Calculated results with some random noise added

With approximate HSE06, we obtain for In vacancy in bixbyite In2O3 a ε(0/-3) − E_V of 2.3 eV.
Calculations on the S-on-N substitution paired with S at a site normally held by N at nearest-neighbour distance in wurtzite AlN with approximate HSE06 yield a complex binding energy, S_N(+1) + S_N(+1) → S_N–S_N(+2) of -0.21 eV.
With approximate r2SCAN, we obtain for Hf migration by the interstitial mechanism in GaAs (F-43m) (zinc-blende, charge +2, unpaired electrons: 2) (remark: The search reached its limit of time before it had tried every likely hop, so a lower path is likelier than usual; If the spin changes on the way, to 0 unpaired electrons, the barrier in r2SCAN could be as low as 0.98 eV; If the spin changes on the way, to 0 unpaired electrons, the barrier in HSE06 could be as low as 1.01 eV) a diffusion barrier (in all three dimensions) of 1.59 eV.
Calculations on Ag hopping via vacancies in TaN (P-6m2) (WC-type, on Ta's site, paired with a vacancy of Ta) with approximate r2SCAN yield a migration barrier (within the (0 0 1) plane) of 2.66 eV.